Estimates from a network trained on simulations for real and hypothetical materials:

We ran ML-r2SCAN and r2SCAN+rVV10 on triclinic Sn2Ge6Te9Se4S3 [P1] and found that its electronic part of the relative permittivity (εel) is 8.7.

We ran ML-r2SCAN and r2SCAN+rVV10 on SiSeTe [C2/m] and found that its electronic part of the relative permittivity (εel) is 5.61.

We ran ML-r²SCAN on orthorhombic ScNbCd4SnO10 [Pnnm] and found that its electronic part of the relative permittivity (εel) is 4.79.

When cubic NbRhSn [F-43m] is calculated with ML-r²SCAN, the electronic part of the relative permittivity (εel) is 21.5.

We ran ML-r²SCAN on orthorhombic CuFeSeS [I212121] and found that its ε∞ (r2SCAN) is 14.3.

When orthorhombic CaMn2F6 [Ccce] is calculated with ML-HSE06, the electronic part of the relative permittivity (εel) is 2.18.

We ran ML-r2SCAN+U and HSE06 on monoclinic CdFe4TeMoO11 [C2/c] and found that its electronic part of the relative permittivity (εel) is 4.98.

When orthorhombic InCaBrCl4 [Pnma] is calculated with ML-HSEsol, the electronic part of the relative permittivity (εel) is 2.87.

We ran ML-r²SCAN on Li3TaO4 [Pmn21] and found that its ε∞ (r2SCAN) is 2.90.

We ran ML-r²SCAN on orthorhombic TlAuTe4 [P212121] and found that its ε∞ (r2SCAN) is 19.2.

When triclinic C8H14N4O6P2 [P-1] is calculated with ML-r2SCAN+rVV10 and HSE06, the electronic part of the relative permittivity (εel) is 2.70.

We ran ML-r²SCAN on orthorhombic SrGdO2I [Cmcm] and found that its electronic part of the relative permittivity (εel) is 3.93.

We ran ML-HSE06 on orthorhombic AlIn2FeF12 [Pmm2] and found that its electronic part of the relative permittivity (εel) is 2.19.

We ran ML-r²SCAN on tetragonal YBiO2Br2 [P4mm] and found that its ε∞ (r2SCAN) is 5.09.

When monoclinic Y2Bi2O7 [P21] is calculated with ML-HSE06, the electronic part of the relative permittivity (εel) is 4.71.

When ZnNbO3F [P-1] is calculated with ML-HSE06, the electronic part of the relative permittivity (εel) is 3.53.